None of the values below was calculated or measured; each is a machine-learned estimate of what the named method would yield. Some random noise has been added.

The binding energy Eb for neutral pair from neutral constituents (positive means attraction) for the complex formed by a substitutional Co atom and a substitutional B atom in diamond cubic silicon (Fd3̄m, cubic), according to surrogate hybrid DFT (HSE06), is -0.01 eV.
For the E_bind (neutral pair from neutral constituents, positive if bound) of Ge_Sn-Ta_i in cassiterite (stannic oxide), surrogate hybrid DFT (HSE06) yields 1.72 eV.
In this work, the work of separation (relaxed separated slabs minus the joined interface, per unit area, with the impurity on its preferred side) for Tl (0001) in contact with B-terminated W$_{2}$B (001) (CuAl2 type) across an interface containing a sheet density of 9.7e14 H atoms per cm² (remark: this method has passed no lab check, and failed one on pairs that react) at the surrogate r2SCAN+rVV10 level is about 0.9 J/m^2.
The entry for Al on Ge's site next to interstitial Hf in zinc-blende SiGe (F-43m, an ordered alloy) records the surrogate hybrid DFT (HSE06) binding energy (positive if they attract) (between neutral defects) as about 1.50 eV.
The predicted dopant segregation energy for one Mn atom in an interstitial position at the plane of contact between NbB$_{2}$ and Si (110) (remark: an idealized interface), using surrogate DFT (r2SCAN), is -2.47 eV.
Surrogate DFT (r2SCAN) bulk-to-interface segregation energy for a single Bi atom replacing Si located at the Si (001)/RhGe boundary (remark: an idealized interface): -1.0 eV.
The surrogate hybrid DFT (HSE06) result for the complex binding energy for neutral pair from neutral constituents (> 0 is attractive) of Ba on Y's site next to W on Y's site in cubic Y2O3 (Ia-3) is about 1.95 eV.
Modelling the Sn (100)/NbO (110) (niobium monoxide type) interface after the addition of Cr at a coverage of 0.56 ML (remark: not checked against measurements) with surrogate DFT (r2SCAN), one finds that the work of separation after relaxation is 2.0 J/m^2.
We consider the Li/Ge (111) heterointerface hosting Mg on a host lattice site (remark: an idealized interface), for which the surrogate DFT (r2SCAN) interface segregation energy (referenced to the dopant inside the semiconductor, negative if the best interface site attracts it) is -0.7 eV.
Turning to the V_{Se}–Mo_{i} center in 2H-tungsten diselenide, the surrogate hybrid DFT (HSE06) E_b for neutral defects (energy released on pairing) amounts to 3.0 eV.
